At the ML-HSE06 with spin–orbit coupling level, ZnS0.25Se0.75/ZnS0.3125Se0.6875 on In0.5Ga0.5P(001) (remark: this method failed a lab check) shows a valence band offset (ZnS₀.₂₅Se₀.₇₅ relative to ZnS₀.₃₁₂₅Se₀.₆₈₇₅) of 0.01 eV.
At the ML-r2SCAN level, the (001) surface of Sn2GeSi in P4/nmm shows a WF of 4.38 eV.
According to ML-HSE06, NaCaNbO4 in Cmcm has an estimated E_g of 5.69 eV.
At the ML-r2SCAN level, orthorhombic YScN₃ in Pbca (temperature: 300) shows an isotropic average of the lattice thermal conductivity tensor at 300 K without isotopic disorder (phonon Boltzmann equation, r2SCAN meta-GGA) of 6.1 W/(m·K).
At the ML-r2SCAN level, the (11-1) surface plane of monoclinic Sc₂Re₂Si₂C in C2/m shows a WF of 3.73 eV.
At the ML-r2SCAN+rVV10 level, a neutral vacancy on the Sc sublattice in monoclinic Tl₃ScS₃ in P2₁/m (Sc-rich) shows a ΔE_f of 7.35 eV.
According to ML-r2SCAN, triclinic ZnVO₃I in P-1 has an effective hole mass of 1.46 m_0.
According to ML-r2SCAN+rVV10, Co₂FeGa(100) [Fm-3m] on top of Bi₂TeO₆(010) [Cmce] (remark: this method failed a lab check) has an ideal work of separation of 2.69 J/m^2.
At the ML-r2SCAN+rVV10 with HSE06 band edges level, a Ti-on-Zn substitution in trigonal MgZnSe₂ in P3m1 (remark: further charges may be stable) shows a donor level (+/0) above E_v of 1.79 eV.
According to ML-r2SCAN+rVV10, Si₀.₇B₀.₁₆Ge₀.₁₄O₁.₆₅N₀.₁₈ glass (remark: a learned potential made the glass) has a mass density ρ_m of 2.47 g cm⁻³.
At the ML-r2SCAN level, Nb3Cu on amorphous HfO2 (remark: a learned potential made the glass) shows a rigid work of separation of 2.58 J/m^2.
According to ML-r2SCAN with HSE06 band edges, a vacancy on the Te sublattice in monoclinic Cu₂ZnSiTeS₃ in Cm (under the most favorable growth conditions for the defect) (remark: further charges may be stable) has a defect formation energy at mid-gap of 1.85 eV.
According to ML-HSE06, the (10-1) surface plane of monoclinic double perovskite Sr₂InNbO₆ (from the bulk band edges) has an ionisation energy of 7.43 eV.
According to ML-r2SCAN, Se₉₇Si₃ glass (remark: a learned potential made the glass) has a zero-frequency dielectric constant of 7.8.
At the ML-r2SCAN level, Ga₂O₃-GeO₂ glass (molar ratio 46:54) (remark: a learned potential made the glass) shows a zero-frequency dielectric constant of 10.0.
According to ML-r2SCAN with HSE06 band edges, interstitial H in monoclinic strontium thiocyanate in C2/c (under the most favorable growth conditions for the defect) (remark: further charges may be stable) has a defect formation energy at mid-gap of 1.96 eV.
According to ML-r2SCAN, Pb6LaO7Cl in Pmn21 (at 300 K) has a lattice thermal conductivity κ_l in the absence of isotopic disorder of 1.67 W/(m·K).
According to ML-r2SCAN, HfZr4N in P63/mmc has a resistivity ρ at 300 K of 80 μΩ·cm.
According to ML-r2SCAN+rVV10, C18H16O3 in P-1 has an E_f of -0.15 eV atom⁻¹.
According to ML-RPBE, the (101) surface plane of orthorhombic NbTc₂ in Immm has an E_ad of N using RPBE of -1.50 eV.
According to ML-HSE06 on a learned potential's paths, C interstitial migration in trigonal Lu₂O₂(CN₂) in P-3m1 (ion charge: 2, path: the easiest) has an E_mig of 0.67 eV.
According to ML-r2SCAN, tetragonal CsLi₂Au₄ in P4/mmm has a B_0 of 37.6 GPa.
According to ML-r2SCAN+rVV10 with HSE06 band edges, CsBr(110) [Pm-3m] deposited on Ga₂AsP(112) [P-4m2] [zincblende (110)] has a valence band offset (CsBr relative to Ga₂AsP) of -2.27 eV.
According to ML-r2SCAN with hybrid band edges, 4H-SiC covered by a-Ta₀.₉Hf₀.₁O₂.₄₅ (remark: a learned potential made the glass; this method failed a lab check) has a conduction-edge offset (barrier for electrons) of 0.37 eV.